Estimates, from a fitted model

# ML-estimated hardness [HV]; ML-estimated T_m [K]; ML-estimated formation enthalpy [eV atom⁻¹]; ML-estimated Debye temperature [K]
Mn3Si2 | 1171 1529 -0.38 537
Tb0.8Nd0.2 (No. 194) | 63 1389 -0.06 162
NdNi4Hg | 477 1423 -0.32 284
Ho2O4Ca | 732 2413 -3.73 408
MnFe0.1Sn0.0667Zn0.1667C0.3333 | 856 1423 -0.11 433
Y2C3.005N0.02 | 1072 2156 -0.42 529
PdAlRhCo | 417 1530 -0.51 351
Ni0.51Cr0.49 | 246 1720 0.02 525
AlCMo | 672 2098 -0.29 564
LiN | 220 856 -0.33 576
Tb2InI9 | 87 816 -1.28 116
NiErSe | 411 1691 -1.18 255
Fe2Sb4Mo | 425 1212 -0.11 258
Rb3N | 61 573 0.08 103
MnB6 | 3037 2092 -0.21 1155
TlHgSbS3 | 57 729 -0.32 137
Cs3Ta3Si2O13 | 806 1672 -2.95 378
Sm1.3Si2Mg1.7 | 591 1692 -0.60 413
Ir0.95Rh0.05 | 209 2594 0.02 411
NbNi2 | 467 1704 -0.23 402
Cu0.05As1.9Te1.74S1.16 | 111 633 -0.10 188
ScTaS4 | 249 1549 -1.51 261
Tl6BiSe6 | 62 727 -0.32 115
MnSe2H4ClO8 (No. 62) | 150 601 -1.06 290
Mn3AlInNi5 (No. 225) | 363 1446 -0.29 319
LiSn4Co2H13 | 243 508 0.01 296
CeHoC2 | 749 2084 -0.52 296
Nb0.9V0.05Ti1.08Cr3.97 (Fd-3m) | 919 1868 -0.05 480
Ga3Cu5 | 542 845 -0.10 349
Al12S | 274 969 -0.18 448
Bi0.46Sb1.54As | 87 779 -0.05 198
ScRh3B0.45C0.55 (No. 221) | 794 1858 -0.69 400